A fitted model's guesses

amorphous silicon barium boron oxynitride (Ba/(Si+Ba+B) = 0.34, B/(Si+Ba+B) = 0.13, N/(N+O) = 0.21) was studied in ML-r2SCAN+rVV10 (remark: a learned potential made the glass), where its energy of formation equals -2.66 eV per atom.
Within ML-r2SCAN+rVV10, amorphous Sn0.73Zn0.27O1.73 (remark: a learned potential made the glass) is found to have an energy of formation of -1.71 eV per atom.
amorphous Sn0.47Al0.34Si0.12Ga0.07O1.795 was studied in ML-r2SCAN+rVV10 (remark: a learned potential made the glass), where its energy of formation equals -2.33 eV per atom.
amorphous Zr0.31La0.28Y0.26Sr0.15O1.58 was studied in ML-r2SCAN+rVV10 (remark: a learned potential made the glass), where its energy of formation equals -3.67 eV per atom.
amorphous Al52Ag9S21Se18 was studied in ML-r2SCAN+rVV10 (remark: a learned potential made the glass), where its energy of formation equals -0.65 eV per atom.
Within ML-r2SCAN+rVV10, amorphous Al0.59Ta0.41O1.91 (remark: a learned potential made the glass) is found to have an energy of formation of -3.12 eV per atom.
Within ML-r2SCAN+rVV10, amorphous In27Ba13Te60 (remark: a learned potential made the glass) is found to have an energy of formation of -0.58 eV per atom.
Within ML-r2SCAN+rVV10, amorphous B29N27Si44 at 2.027 g/cm³ (remark: a learned potential made the glass) is found to have an energy of formation of -0.24 eV per atom.
amorphous Y0.73B0.22La0.05O1.5 was studied in ML-r2SCAN+rVV10 (remark: a learned potential made the glass), where its energy of formation equals -3.61 eV per atom.
Within ML-r2SCAN+rVV10, amorphous Al0.55In0.18Zn0.18La0.09O1.41 (remark: a learned potential made the glass) is found to have an energy of formation of -2.76 eV per atom.
Within ML-r2SCAN+rVV10, amorphous Ba0.94Al0.06O1.03 (remark: a learned potential made the glass) is found to have an energy of formation of -2.80 eV per atom.
amorphous Ti0.62Hf0.28Al0.1O1.95 was studied in ML-r2SCAN+rVV10 (remark: a learned potential made the glass), where its energy of formation equals -3.42 eV per atom.
amorphous Si0.57Bi0.43O1.785 was studied in ML-r2SCAN+rVV10 (remark: a learned potential made the glass), where its energy of formation equals -2.33 eV per atom.
amorphous W0.51Ti0.29Y0.2O2.41 was studied in ML-r2SCAN+rVV10 (remark: a learned potential made the glass), where its energy of formation equals -2.79 eV per atom.
amorphous Hf62Ti19N14Al5 oxide was studied in ML-r2SCAN+rVV10 (remark: a learned potential made the glass), where its energy of formation equals -3.43 eV per atom.
Within ML-r2SCAN+rVV10, amorphous Nb73La23Hf4 oxide (remark: a learned potential made the glass) is found to have an energy of formation of -3.12 eV per atom.
Within ML-r2SCAN+rVV10, amorphous Hf0.66Si0.21Zr0.13O2 (remark: a learned potential made the glass) is found to have an energy of formation of -3.55 eV per atom.
amorphous Co0.65W0.13O0.11H0.11 (2.526 g/cm3) was studied in ML-r2SCAN+rVV10 (remark: a learned potential made the glass), where its energy of formation equals 0.13 eV per atom.
Within ML-r2SCAN+rVV10, amorphous Si0.47Zr0.45La0.08O1.96 (remark: a learned potential made the glass) is found to have an energy of formation of -3.33 eV per atom.
amorphous silicon boron barium oxynitride (B/(Si+B+Ba) = 0.27, Ba/(Si+B+Ba) = 0.07, N/(N+O) = 0.5) was studied in ML-r2SCAN+rVV10 (remark: a learned potential made the glass), where its energy of formation equals -1.89 eV per atom.
Within ML-r2SCAN+rVV10, amorphous Ta30Zr30Hf29Si11 oxide (remark: a learned potential made the glass) is found to have an energy of formation of -3.38 eV per atom.
amorphous Zn0.46Ga0.35In0.19O1.27 was studied in ML-r2SCAN+rVV10 (remark: a learned potential made the glass), where its energy of formation equals -1.76 eV per atom.
Within ML-DFT-r2SCAN, amorphous Co0.55Fe0.2B0.25 (remark: a learned potential made the glass) is found to have an energy of formation of -0.01 eV per atom.
amorphous Al44B36Sr20 oxide was studied in ML-r2SCAN+rVV10 (remark: a learned potential made the glass), where its energy of formation equals -3.04 eV per atom.
amorphous Ge0.17Sb0.05Te0.5Se0.28 was studied in ML-r2SCAN+rVV10 (remark: a learned potential made the glass), where its energy of formation equals -0.02 eV per atom.
amorphous Si62Na38 oxide was studied in ML-r2SCAN+rVV10 (remark: a learned potential made the glass), where its energy of formation equals -2.78 eV per atom.
amorphous Si83Ca12Y5 oxide was studied in ML-r2SCAN+rVV10 (remark: a learned potential made the glass), where its energy of formation equals -3.06 eV per atom.
amorphous Si47P30Al23 oxynitride with 50% N was studied in ML-r2SCAN+rVV10 (remark: a learned potential made the glass), where its energy of formation equals -1.86 eV per atom.
Within ML-DFT-r2SCAN, amorphous Fe0.67Co0.16P0.17 (remark: a learned potential made the glass) is found to have an energy of formation of -0.09 eV per atom.
Within ML-r2SCAN+rVV10, amorphous Ge0.14Si0.38Se0.48 (remark: a learned potential made the glass) is found to have an energy of formation of -0.19 eV per atom.
amorphous H62Ta17O11N10 at 1.856 g/cm³ was studied in ML-r2SCAN+rVV10 (remark: a learned potential made the glass), where its energy of formation equals -0.87 eV per atom.
amorphous Hf92B8 oxide was studied in ML-r2SCAN+rVV10 (remark: a learned potential made the glass), where its energy of formation equals -3.65 eV per atom.